compound & method & remark & band offset VBM(In$_{0.3125}$Al$_{0.375}$Ga$_{0.3125}$As) − VBM(Si$_{0.28125}$Ge$_{0.65625}$Sn$_{0.0625}$) [eV] \\
\hline
In$_{0.3125}$Al$_{0.375}$Ga$_{0.3125}$As/Si$_{0.28125}$Ge$_{0.65625}$Sn$_{0.0625}$ heterojunction, coherently strained to (001)-oriented InP & ML-HSE06 + SOC & this method failed a lab check & -0.64 \\